MgNiPt2 in Fm-3m, neutral Pt vacancy, Pt-rich; ML-r²SCAN; ΔE_f: 1.53 eV